Values estimated by a neural network for materials that may not exist (not simulated directly):

crystal; symmetry; system; method; E_f (close antisite pair) [eV]
B12 Ho1; Fm-3m; Ho–B antisite pair, charge: 0; ML-DFT-r2SCAN; 8.96